Learned estimates of DFT results for real and hypothetical materials.

Calculations on LaMoO₅ (space group P2₁/c) (temperature: 300) with ML-DFT-r2SCAN yield a r2SCAN-BTE orientationally averaged lattice thermal conductivity at 300 K in the isotopically pure limit of 1.07 W/(m K).

Calculations on the Zn₈Ru(1 1 0) surface (space group I4/mmm) with ML-DFT-r2SCAN yield an electron work function of 4.39 eV.

With ML-r2SCAN+U, we obtain for the Co₂Cr₂Sn₂O₉(11-23) surface (space group P-3c1) a valence band maximum below the vacuum level of 5.34 eV.

With ML-r2SCAN+rVV10, we obtain for amorphous C28N35Si37 at 2.550 g/cm³ (remark: a learned potential made the glass) a tensile modulus of 199 GPa.

With ML-DFT-HSE06, we obtain for amorphous Se₄₉Te₂₇Sb₂₄ (remark: a learned potential made the glass) a predicted energy gap excluding band tails of 1.29 eV.

With ML-r2SCAN+rVV10 with HSE06 band edges, we obtain for a SnO₂(100)/BeO(10-10) stack a valence band offset (SnO₂ relative to BeO) of -0.09 eV.

Calculations on the Na₂PbO₂(1 0 -3) surface (space group P2/m) with ML-r2SCAN+rVV10 yield a valence band maximum below the vacuum level of 4.20 eV.

Calculations on In0.1875Al0.5625Ga0.25P/In0.4375Al0.5625As on InP(001) with ML-HSE06 + spin-orbit coupling (remark: this method failed a lab check) yield a valence band offset (In₀.₁₈₇₅Al₀.₅₆₂₅Ga₀.₂₅P relative to In₀.₄₃₇₅Al₀.₅₆₂₅As) of -0.13 eV.

With ML-r2SCAN with HSE06 band edges, we obtain for C on O's site in TbPO4 (space group I41/amd) (in the growth that favours it most) (remark: further charges may be stable) a midgap formation energy of 4.41 eV.

With ML-DFT-r2SCAN, we obtain for the NbSi₂–CdSe(10-10) interface an interfacial energy γ of 1.47 J/m².

Calculations on amorphous Si₀.₆₁Ta₀.₃Al₀.₀₉O₁.₁₉N₀.₆₁ with ML-DFT-r2SCAN (remark: a learned potential made the glass) yield a predicted energy gap including band tails of 2.48 eV.

With ML-r2SCAN+rVV10 with HSE06 band edges, we obtain for a hexagonal CdS(11-20)/PbSb₂O₆(10-12) stack a valence band offset (CdS relative to PbSb₂O₆) of 0.64 eV.